- rhombohedral K2RbTlGa4F16 (R-3, rhombohedral): ML-r2SCAN+rVV10 electron effective mass 1.21 electron masses
- triclinic C10H9O3P2Br·H2O (P1, triclinic): ML-r2SCAN+rVV10 electron effective mass 4.8 electron masses
- monoclinic In3SbAsP (Cm, monoclinic): ML-r2SCAN+rVV10 electron effective mass 0.051 electron masses
- Rb2HfO2Se (Cmcm): ML-DFT (r2SCAN) electron effective mass 0.45 electron masses
- cubic TaIrCuAl (F-43m, cubic): ML-DFT (r2SCAN) electron effective mass 0.52 electron masses
- tetragonal Cs3K3Li2S4 (I-42m, tetragonal): ML-r2SCAN+rVV10 electron effective mass 0.39 electron masses
- orthorhombic SrLaAgTeS2 (Cmcm, orthorhombic): ML-r2SCAN+rVV10 electron effective mass 1.03 electron masses
- triclinic LiGdPoTe (P-1, triclinic): ML-r2SCAN+rVV10 electron effective mass 0.89 electron masses
- monoclinic TlNiInI6 (C2/c, monoclinic): ML-r2SCAN+U+rVV10 electron effective mass 4.4 electron masses
- Ca2(GeN2)F2 (P-3m1): ML-DFT (r2SCAN) electron effective mass 0.41 electron masses
- tetragonal MgNi2O4 (P4122, tetragonal): ML-r2SCAN+U electron effective mass 2.07 electron masses
- tetragonal MnFeSbO6 (P42nm, tetragonal): ML-r2SCAN+U electron effective mass 2.8 electron masses
- orthorhombic LaP3O9 (lanthanum polyphosphate) (C2221, orthorhombic): ML-DFT (r2SCAN) electron effective mass 19.9 electron masses
- rhombohedral NaFeAs2O7 (R3, rhombohedral): ML-r2SCAN+U electron effective mass 23.3 electron masses
- orthorhombic Li2Ga2SiS6 (Fdd2, orthorhombic): ML-DFT (r2SCAN) electron effective mass 0.78 electron masses
- monoclinic K4La2InGeBrCl6 (P21/c, monoclinic): ML-r2SCAN+rVV10 electron effective mass 1.24 electron masses
- trigonal Ba3ZnGe2O8 (P-3m1, trigonal): ML-DFT (r2SCAN) electron effective mass 0.38 electron masses
- Y2(ThN2)3 (R-3c): ML-DFT (r2SCAN) electron effective mass 0.97 electron masses
- AuPO4 (P-1): ML-r2SCAN+rVV10 electron effective mass 3.5 electron masses
- monoclinic ThHfN2Te (P21/m, monoclinic): ML-DFT (r2SCAN) electron effective mass 1.01 electron masses
- monoclinic SrZnSiO4 (Cm, monoclinic): ML-DFT (r2SCAN) electron effective mass 0.46 electron masses
- triclinic Rb2SrBe2I6Cl2 (P1, triclinic): ML-r2SCAN+rVV10 electron effective mass 0.55 electron masses
- rhombohedral Na2RbYI6 (R3, rhombohedral): ML-r2SCAN+rVV10 electron effective mass 5.3 electron masses
- BaSr2Pa3Ag3S12 (Ama2): ML-r2SCAN+rVV10 electron effective mass 9.9 electron masses
- monoclinic C4H10N2O (Pm, monoclinic): ML-r2SCAN+rVV10 electron effective mass 2.30 electron masses
- rhombohedral MnHfF6 (R-3, rhombohedral): ML-r2SCAN+U+rVV10 electron effective mass 0.69 electron masses
- monoclinic LiMnInBr4 (P21/m, monoclinic): ML-r2SCAN+U+rVV10 electron effective mass 1.21 electron masses
- rhombohedral CsNbO3 (cesium metaniobate) (R3m, rhombohedral): ML-DFT (r2SCAN) electron effective mass 1.50 electron masses
- triclinic RbCrSn2Cl8 (P-1, triclinic): ML-r2SCAN+U+rVV10 electron effective mass 8.0 electron masses
- cubic Sr2NiTiO6 (Fm-3m, cubic): ML-r2SCAN+U electron effective mass 0.47 electron masses
- tetragonal K2CrBr4 (P4/mmm, tetragonal): ML-r2SCAN+U+rVV10 electron effective mass 4.9 electron masses
- tetragonal Hf2Pt2GaSb (I-42d, tetragonal): ML-DFT (r2SCAN) electron effective mass 0.80 electron masses